# Output of a DFT surrogate (not first-principles results)

Zr8FeCo3Si3Sn9 (P-42_1m) was studied in ML-DFT-r2SCAN, where its formation energy per atom equals -0.5 eV atom⁻¹.

strontium in platinum at 500 K was studied in ML-DFT-r2SCAN, where its ΔG_seg at grain boundaries equals -1.5 eV.

SnAlCuS4 (Imma) was studied in ML-DFT-r2SCAN, where its formation energy per atom equals -0.8 eV atom⁻¹.

Ag4Sc3YSe8 (C2/m) was studied in ML-r2SCAN+rVV10, where its me* equals 1.0 m_0.